Surrogate-model predictions

Calculations on Fm-3m ZrC(100) on Pm-3m YZn(100) with ML-r²SCAN+rVV10 yield a work of separation of 2.27 J/m2. Calculations on Fm-3m Au(111) on Pm-3m Pd3Sn(111) with ML-r²SCAN+rVV10 yield a work of separation of 2.45 J/m2.